Predictions of a model fitted to DFT for known or invented materials (not simulated directly)

ML-HSE06 + SOC run on AlP₁₋ₓSbₓ (x = 0.0625)/AlₓGa₁₋ₓP (x = 0.1875) heterojunction, strained to Al₀.₁₂₅Ga₀.₈₇₅P (001) (remark: this method failed a lab check) finished: hole barrier from AlP₀.₉₃₇₅Sb₀.₀₆₂₅ into Al₀.₁₈₇₅Ga₀.₈₁₂₅P = -0.05 eV
ML-HSE06 + SOC run on MgS₁₋ₓSeₓ (x = 0.125)/Zn₀.₈₇₅Mg₀.₁₂₅Se₀.₆₂₅Te₀.₃₇₅ heterojunction, strained to GaAs (001) (remark: this method failed a lab check) finished: hole barrier from MgS₀.₈₇₅Se₀.₁₂₅ into Zn₀.₈₇₅Mg₀.₁₂₅Se₀.₆₂₅Te₀.₃₇₅ = -2.01 eV
ML-HSE06 + SOC run on Al₀.₃₁₂₅Ga₀.₆₈₇₅As₀.₈₁₂₅P₀.₁₈₇₅/ZnSe heterojunction, strained to CdS (001) (remark: this method failed a lab check) finished: hole barrier from Al₀.₃₁₂₅Ga₀.₆₈₇₅As₀.₈₁₂₅P₀.₁₈₇₅ into ZnSe = 0.71 eV
ML-HSE06 + SOC run on InP/AlAs₁₋ₓPₓ (x = 0.25) heterojunction, strained to Al₀.₁₈₇₅Ga₀.₈₁₂₅As (001) (remark: this method failed a lab check) finished: hole barrier from InP into AlAs₀.₇₅P₀.₂₅ = 0.34 eV
ML-HSE06 + SOC run on In₀.₈₁₂₅Al₀.₁₂₅Ga₀.₀₆₂₅As/GaAs₁₋ₓSbₓ (x = 0.5) heterojunction, strained to InP (001) (remark: this method failed a lab check) finished: hole barrier from In₀.₈₁₂₅Al₀.₁₂₅Ga₀.₀₆₂₅As into GaAs₀.₅Sb₀.₅ = -0.36 eV
ML-HSE06 + SOC run on Hg₀.₁₈₇₅Zn₀.₈₁₂₅S₀.₂₅Se₀.₇₅/ZnₓMg₁₋ₓSe (x = 0.9375) heterojunction, strained to Ge (110) (remark: this method failed a lab check) finished: hole barrier from Hg₀.₁₈₇₅Zn₀.₈₁₂₅S₀.₂₅Se₀.₇₅ into Zn₀.₉₃₇₅Mg₀.₀₆₂₅Se = 0.11 eV
ML-HSE06 + SOC run on InₓGa₁₋ₓAs (x = 0.6875)/In₀.₅₆₂₅Ga₀.₄₃₇₅As₀.₃₁₂₅Sb₀.₆₈₇₅ heterojunction, strained to GaSb (001) (remark: this method failed a lab check) finished: hole barrier from In₀.₆₈₇₅Ga₀.₃₁₂₅As into In₀.₅₆₂₅Ga₀.₄₃₇₅As₀.₃₁₂₅Sb₀.₆₈₇₅ = -0.42 eV
ML-HSE06 + SOC run on AlAs₁₋ₓSbₓ (x = 0.75)/InₓAl₁₋ₓAs (x = 0.8125) heterojunction, strained to In₀.₃₇₅Al₀.₆₂₅As (001) (remark: this method failed a lab check) finished: hole barrier from AlAs₀.₂₅Sb₀.₇₅ into In₀.₈₁₂₅Al₀.₁₈₇₅As = 0.30 eV
ML-HSE06 + SOC run on InₓAl₁₋ₓP (x = 0.625)/In₀.₃₁₂₅Al₀.₂₅Ga₀.₄₃₇₅As heterojunction, strained to GaP (001) (remark: this method failed a lab check) finished: hole barrier from In₀.₆₂₅Al₀.₃₇₅P into In₀.₃₁₂₅Al₀.₂₅Ga₀.₄₃₇₅As = -0.63 eV
ML-HSE06 + SOC run on AlₓGa₁₋ₓAs (x = 0.875)/InₓAl₁₋ₓP (x = 0.3125) heterojunction, strained to GaAs (001) (remark: this method failed a lab check) finished: hole barrier from Al₀.₈₇₅Ga₀.₁₂₅As into In₀.₃₁₂₅Al₀.₆₈₇₅P = 0.33 eV
ML-HSE06 + SOC run on In0.6875Ga0.3125As/Si on GaAs(110) (remark: this method failed a lab check) finished: hole barrier from In₀.₆₈₇₅Ga₀.₃₁₂₅As into Si = 0.41 eV
ML-HSE06 + SOC run on Si₁₋ₓGeₓ (x = 0.53125)/Ge₁₋ₓSnₓ (x = 0.03125) heterojunction, strained to Si₀.₅Ge₀.₅ (110) (remark: this method failed a lab check) finished: hole barrier from Si₀.₄₆₈₇₅Ge₀.₅₃₁₂₅ into Ge₀.₉₆₈₇₅Sn₀.₀₃₁₂₅ = -0.58 eV
ML-HSE06 + SOC run on In0.1875Ga0.8125N/InN on In0.375Al0.5Ga0.125N(10−10) (remark: this method failed a lab check) finished: hole barrier from In₀.₁₈₇₅Ga₀.₈₁₂₅N into InN = -0.55 eV
ML-HSE06 + SOC run on HgₓZn₁₋ₓS (x = 0.375)/GaAs₁₋ₓPₓ (x = 0.6875) heterojunction, strained to Si₀.₅Ge₀.₅ (001) (remark: this method failed a lab check) finished: hole barrier from Hg₀.₃₇₅Zn₀.₆₂₅S into GaAs₀.₃₁₂₅P₀.₆₈₇₅ = -0.79 eV
ML-HSE06 + SOC run on In₀.₀₆₂₅Al₀.₇₅Ga₀.₁₈₇₅Sb/GaSb heterojunction, strained to InP (110) (remark: this method failed a lab check) finished: hole barrier from In₀.₀₆₂₅Al₀.₇₅Ga₀.₁₈₇₅Sb into GaSb = -0.28 eV
ML-HSE06 + SOC run on In0.375Al0.625As/GaAs0.625P0.375 on InP(001) (remark: this method failed a lab check) finished: hole barrier from In₀.₃₇₅Al₀.₆₂₅As into GaAs₀.₆₂₅P₀.₃₇₅ = -0.41 eV
ML-HSE06 + SOC run on Si0.09375Ge0.90625/Si0.59375Ge0.40625 on InP(001) (remark: this method failed a lab check) finished: hole barrier from Si₀.₀₉₃₇₅Ge₀.₉₀₆₂₅ into Si₀.₅₉₃₇₅Ge₀.₄₀₆₂₅ = 0.29 eV
ML-HSE06 + SOC run on AlAs₁₋ₓSbₓ (x = 0.9375)/Zn₀.₁₂₅Mg₀.₈₇₅S₀.₆₂₅Te₀.₃₇₅ heterojunction, strained to Ge (110) (remark: this method failed a lab check) finished: hole barrier from AlAs₀.₀₆₂₅Sb₀.₉₃₇₅ into Zn₀.₁₂₅Mg₀.₈₇₅S₀.₆₂₅Te₀.₃₇₅ = 1.66 eV
ML-HSE06 + SOC run on In₀.₃₇₅Al₀.₂₅Ga₀.₃₇₅Sb/Al₀.₈₁₂₅Ga₀.₁₈₇₅P₀.₂₅Sb₀.₇₅ heterojunction, strained to GaSb (110) (remark: this method failed a lab check) finished: hole barrier from In₀.₃₇₅Al₀.₂₅Ga₀.₃₇₅Sb into Al₀.₈₁₂₅Ga₀.₁₈₇₅P₀.₂₅Sb₀.₇₅ = 0.49 eV
ML-HSE06 + SOC run on InₓGa₁₋ₓAs (x = 0.25)/In₀.₅Al₀.₅As₀.₁₂₅P₀.₈₇₅ heterojunction, strained to InP (001) (remark: this method failed a lab check) finished: hole barrier from In₀.₂₅Ga₀.₇₅As into In₀.₅Al₀.₅As₀.₁₂₅P₀.₈₇₅ = 0.58 eV
ML-HSE06 + SOC run on Sn/GaAs on GaAs(001) (remark: this method failed a lab check) finished: hole barrier from Sn into GaAs = 0.71 eV
ML-HSE06 + SOC run on AlAs₁₋ₓSbₓ (x = 0.4375)/In₀.₂₅Al₀.₇₅As₀.₇₅Sb₀.₂₅ heterojunction, strained to InP (001) (remark: this method failed a lab check) finished: hole barrier from AlAs₀.₅₆₂₅Sb₀.₄₃₇₅ into In₀.₂₅Al₀.₇₅As₀.₇₅Sb₀.₂₅ = 0.01 eV
ML-HSE06 + SOC run on ZnS/CdTe heterojunction, strained to InP (110) (remark: this method failed a lab check) finished: hole barrier from ZnS into CdTe = -1.39 eV
ML-HSE06 + SOC run on InAs/InₓAl₁₋ₓAs (x = 0.5) heterojunction, strained to In₀.₆₂₅Al₀.₃₇₅As (110) (remark: this method failed a lab check) finished: hole barrier from InAs into In₀.₅Al₀.₅As = 0.40 eV
ML-HSE06 + SOC run on MgS/GaAs₁₋ₓPₓ (x = 0.1875) heterojunction, strained to AlP₀.₆₈₇₅Sb₀.₃₁₂₅ (110) (remark: this method failed a lab check) finished: hole barrier from MgS into GaAs₀.₈₁₂₅P₀.₁₈₇₅ = -2.38 eV
ML-HSE06 + SOC run on InₓAl₁₋ₓAs (x = 0.1875)/AlₓGa₁₋ₓAs (x = 0.9375) heterojunction, strained to GaAs (001) (remark: this method failed a lab check) finished: hole barrier from In₀.₁₈₇₅Al₀.₈₁₂₅As into Al₀.₉₃₇₅Ga₀.₀₆₂₅As = 0.15 eV
ML-HSE06 + SOC run on GaAs₁₋ₓPₓ (x = 0.9375)/In₀.₆₈₇₅Ga₀.₃₁₂₅As₀.₅₆₂₅P₀.₄₃₇₅ heterojunction, strained to GaAs (001) (remark: this method failed a lab check) finished: hole barrier from GaAs₀.₀₆₂₅P₀.₉₃₇₅ into In₀.₆₈₇₅Ga₀.₃₁₂₅As₀.₅₆₂₅P₀.₄₃₇₅ = -0.26 eV
ML-HSE06 + SOC run on InₓGa₁₋ₓAs (x = 0.3125)/InₓAl₁₋ₓAs (x = 0.75) heterojunction, strained to AlSb (110) (remark: this method failed a lab check) finished: hole barrier from In₀.₃₁₂₅Ga₀.₆₈₇₅As into In₀.₇₅Al₀.₂₅As = 0.26 eV
ML-HSE06 + SOC run on In0.125Ga0.875As0.8125P0.1875/InP on InAs0.6875P0.3125(001) (remark: this method failed a lab check) finished: hole barrier from In₀.₁₂₅Ga₀.₈₇₅As₀.₈₁₂₅P₀.₁₈₇₅ into InP = 0.54 eV
ML-HSE06 + SOC run on In₀.₀₆₂₅Al₀.₁₈₇₅Ga₀.₇₅N/AlₓGa₁₋ₓN (x = 0.5) heterojunction, strained to GaN (0001) (remark: this method failed a lab check) finished: hole barrier from In₀.₀₆₂₅Al₀.₁₈₇₅Ga₀.₇₅N into Al₀.₅Ga₀.₅N = 0.26 eV
ML-HSE06 + SOC run on GaSb/CdSe₁₋ₓTeₓ (x = 0.3125) heterojunction, strained to GaSb (110) (remark: this method failed a lab check) finished: hole barrier from GaSb into CdSe₀.₆₈₇₅Te₀.₃₁₂₅ = 1.05 eV
ML-HSE06 + SOC run on AlN/InₓGa₁₋ₓN (x = 0.1875) heterojunction, strained to AlN (0001) (remark: this method failed a lab check) finished: hole barrier from AlN into In₀.₁₈₇₅Ga₀.₈₁₂₅N = -1.11 eV